Read every value below as a machine-learned estimate of what the stated method would give, not as a calculation or measurement. Some random noise has been added.

Estimated pair stabilization energy (energy saved by combining two neutral defects into a neutral complex) for Nb at an interstitial site with the Pt_Cu substitutional defect as its nearest neighbour in cuprite Cu2O (ML-HSE06): 1.2 eV.
With ML-HSE06, the binding energy (neutral pair relative to its separate neutral parts, positive if bound) for the nearest-neighbour configuration of the Hf interstitial and substitutional Te on the O site in Al2O3 (C2/m) is about -0.69 eV.
In ML-HSE06, the binding energy associated with Y at a site normally held by B immediately neighbouring a single Cr interstitial in BN (F-43m) (remark: all defects neutral) is 0.70 eV.
Going by ML-HSE06, the association energy (energy released on pairing, with all species neutral) for a pair of adjacent defects in zinc-blende InP comprising interstitial Hf and one Al atom in an interstitial position should be about 0.4 eV.
Next is the nearest-neighbour configuration of one Ca atom in place of a host Al atom and Mg substituting for Al in α-Al2O3, where ML-HSE06 puts the neutral binding energy (referenced to the two isolated neutral defects, positive if pairing is favoured) at 0.1 eV.
In the ML-HSE06 description of C occupying one Ti site in the first coordination shell of As at a site normally held by Ti in anatase TiO2, the pair binding energy (neutral charge states, negative if unbound) is 0.7 eV.
The association energy (energy released on pairing, with all species neutral) obtained with ML-HSE06 for the Ni interstitial and an extra Nb atom between lattice sites on neighbouring sites in zinc-blende GaSb is 1.1 eV.
The ML-HSE06 functional places the pairwise binding energy for the nearest-neighbour configuration of the Pt_Zn substitutional defect and the Zr interstitial in ZnSe (F-43m) (remark: all defects neutral) at 3.32 eV.
When the Si-on-Sr substitution immediately neighbouring Pt on the Sr sublattice in tetragonal SrTiO3 is treated with ML-HSE06, the binding energy (separated minus paired, all defects neutral) is about 0.09 eV.
For As occupying one O site immediately neighbouring a single S atom replacing O in wurtzite ZnO, the ML-HSE06 pair binding strength (energy by which the neutral pair lies below its separate neutral constituents) is about -0.4 eV.
The entry for an interstitial W atom as a nearest neighbour of Si occupying one As site in zinc-blende AlAs records the ML-HSE06 neutral-pair binding energy (positive when the pair is more stable than its separate neutral parts) as about 1.9 eV.
Modelling a pair of adjacent defects in monoclinic HfO2 comprising the As-on-Hf substitution and interstitial Mn with ML-HSE06, one finds that the neutral binding energy (referenced to the two isolated neutral defects, positive if pairing is favoured) is about 2.4 eV.
If ML-HSE06 is used for a vacancy on the Ti sublattice directly beside substitutional C on the O site in anatase TiO2, the resulting neutral-pair binding energy is 5.19 eV.
System: a complex of one O atom in an interstitial position and S at a site normally held by O at nearest-neighbour separation in rutile TiO2 (remark: all defects neutral); functional: ML-HSE06; binding energy: about 1.3 eV.
The short answer is that the ML-HSE06 defect-defect binding energy for MgO containing Mn on the Mg sublattice and the Sn-on-Mg substitution as nearest neighbours (remark: all defects neutral) is 1.52 eV.
Within ML-HSE06, the association energy (energy released on pairing, with all species neutral) for substitutional Cr on the B site as a nearest neighbour of a single Sc interstitial in BAs (F-43m) comes to 2.58 eV.
For the Sn-on-Si substitution and one Pt atom in place of a host Si atom in adjacent positions in the Si3N4 (P63/m) lattice, the ML-HSE06 binding energy (drop in energy from two distant neutral defects to one neutral pair) is 1.0 eV.
The ML-HSE06 result for the neutral-pair binding energy of Mn at an interstitial site with the Cr_Ga substitutional defect as its nearest neighbour in zinc-blende GaP is 1.4 eV.
